Compound, Space group, System, Functional, Remark, Result
amorphous Al52As48 oxynitride with 28% N, -, -, ML-r2SCAN meta-GGA, a learned potential made the glass, energy of formation (E_form) -2.06 eV/atom
Sr5MgVO8, "I4/mmm, #139", -, ML-r2SCAN meta-GGA, -, high-frequency dielectric constant 4.13
Cs2KYH6, "P4/mmm, #123", -, ML-HSE06 hybrid DFT, -, estimated energy band gap 3.13 eV
Y2ZrGeP2, P63/mmc, -, ML-HSE06 hybrid DFT, -, estimated energy band gap 0.00 eV
amorphous Si58La36Bi6 oxynitride with 19% N, -, -, ML-r2SCAN+rVV10, a learned potential made the glass, E-modulus 86 GPa
Sb5Mn, Cm, (100) surface, ML-r2SCAN meta-GGA, -, E_surf 0.32 J m⁻²
CaZnOSe, "Cmcm, #63", -, ML-r2SCAN meta-GGA, without LO-TO splitting, maximum zone-center phonon frequency (no LO-TO splitting) 655 1/cm
Ti3NiRhIrGa3, "P-6, #174", -, ML-r2SCAN meta-GGA, -, bulk modulus B 178 GPa
film of orthorhombic BaTiO3(100) on tetragonal ZrO2(100), -, -, ML-r2SCAN+rVV10 with HSE06 band edges, -, valence band discontinuity ΔEv (positive if higher in BaTiO3) 0.40 eV
Pt3Ge, "Pm-3n, #223", (100) surface, ML-r2SCAN meta-GGA, -, E_vac − EF 5.11 eV
a-Ge30Si33Se32S5, -, -, an ML model of a learned potential, -, ρ 3.82 g/cm^3
Cu3Au(111) on Al2O3(11−20) (corundum structure), -, -, ML-r2SCAN+rVV10, this method failed a lab check, separation work 1.03 J m⁻²
Sr2Hf3Ta6Sn7, "C2/m, #12", -, ML-r2SCAN meta-GGA, -, formation energy per atom -0.34 eV/atom
Ag2NpO2(PO4)2, "C2/m, #12", (10-1) surface, ML-r2SCAN meta-GGA, -, E_surf 0.42 J m⁻²
La3Cu3P4, "I-43d, #220", -, ML-r2SCAN meta-GGA, -, electron effective mass m* 0.45 m₀
Ti4C3Sb2, P-3m1, (0001) surface, ML-r2SCAN+rVV10, -, E_vac − EF 4.55 eV
ScLa2Mg3, "R-3m, #166", (10-17) surface, ML-r2SCAN meta-GGA, -, E_vac − EF 3.11 eV
Ag2BeSnSe3S, "P1, #1", temperature: 300 K, ML-r2SCAN meta-GGA, -, isotopically pure lattice thermal conductivity 0.67 W/(m·K)
BeSnSb2, "I-42d, #122", "(110) surface, from the bulk band edges", ML-r2SCAN meta-GGA, -, ionization potential 4.69 eV
HfSiO4(100) (zircon type) with a RuAl(110) overlayer, -, -, ML-r2SCAN+rVV10, this method failed a lab check, separation work 1.08 J m⁻²
Co2V2O7, C2/m, "(010) surface, from the bulk band edges", ML-r2SCAN meta-GGA, -, ionization potential 6.58 eV
SrSnO3, "Pm-3m, #221", (211) surface, ML-r2SCAN meta-GGA, -, E_surf 1.44 J m⁻²
LaCaPt4In2, P-6m2, -, ML-r2SCAN meta-GGA, -, formation energy per atom -0.94 eV/atom
Ir(001) on N-ended Ti3AlN(001) (antiperovskite structure), -, -, ML-r2SCAN+rVV10, this method failed a lab check, separation work 5.07 J m⁻²
AlF3(10−10) (rhombohedral trifluoride type) with an In(101) overlayer, -, -, ML-r2SCAN+rVV10 with HSE06 band edges, -, electron barrier height 1.68 eV
Pt4SnP10, "R3m, #160", "platinum vacancy diffusion, ion charge: 1, path: the easiest", ML-HSE06 on a learned potential's paths, -, migration energy barrier 2.89 eV
IrSi3As2, P1, As vacancy, ML-DD-RSH-CAM, further charges may be stable, charge-state transition level (0/1−) referenced to the VBM 0.55 eV
Im-3m Ta(110) on P-4m2 InGaP2(112) [zincblende (110)], -, -, ML-r2SCAN+rVV10, this method failed a lab check, ideal work of separation (W_sep) 3.08 J m⁻²
sodalite-type Mg4P6N12S, -, nitrogen-site selenium (Se_{N}), "an ML model of the study of a defect (r2SCAN, against HSE06's band edges, with one trapped carrier's self-interaction removed)", further charges may be stable, defect formation energy at mid-gap under the most favorable growth conditions 3.36 eV
EuGd2Se4, I-42d, -, ML-r2SCAN meta-GGA, -, electronic part of the relative permittivity at the r²SCAN level 8.5
"BiYO3/LaScO3 heterostructure, coherently strained to (001)-oriented LaScO3", -, -, an ML model of a dielectric-dependent hybrid + spin-orbit coupling, this method failed a lab check, conduction band discontinuity ΔEc (positive if higher in LaScO3) 1.52 eV
MoSi2N4 monolayer contacted by Nb2CS2, -, -, ML-r2SCAN+rVV10 with HSE06 band edges, this method failed a lab check, electron barrier height 1.90 eV